crystal	functional	interface dipole [eV]
lanthanum antimonide (100)/calcium metaantimonate (10-12) interface	ML-r2SCAN+rVV10	-0.76
magnesium orthosilicate (101)/silver aluminum selenide (110) interface	ML-r2SCAN+rVV10	-2.19
magnesium aluminate (110)/tin disulfide (0001) interface	ML-r2SCAN+rVV10	0.26
YGe3 (001)/ruthenium monosilicide (110) interface	ML-r2SCAN+rVV10	-1.25
aluminum fluoride (10-14)/bismuth telluride (0001) interface	ML-r2SCAN+rVV10	0.38
Y3Ge4 (001)/boron arsenide (111)B interface, fit 2	ML-r2SCAN+rVV10	-1.90
AuSn (0001)/SrCaSn (001) interface	ML-r2SCAN+rVV10	2.05
scandium monosilicide (111)/MgAl2C2 (0001) interface	ML-r2SCAN+rVV10	0.85
I-42d CuAlS2(101) on Fm-3m CaS(100)	ML-r2SCAN+rVV10	1.52
P-3m1 MgCl2(0001) on P63mc InN(11-20)	ML-r2SCAN+rVV10	-0.32
zinc telluride (110)/iron diarsenide (101) interface	ML-r2SCAN+rVV10	-0.28
LaSb5O12 (10-14)/hexagonal boron nitride (0001) interface	ML-r2SCAN+rVV10	0.18
BaMg2As2 (0001)/barium telluride (100) interface	ML-r2SCAN+rVV10	0.28
hafnium (10-11)/arsenic telluride (201) interface	ML-r2SCAN+rVV10	-0.49
potassium arsenide (0001)/AgCu2PS4 (110) interface	ML-r2SCAN+rVV10	-1.99
InGaAs2 (112) [zincblende (110)]/selenium dioxide (100) interface	ML-r2SCAN+rVV10	-0.53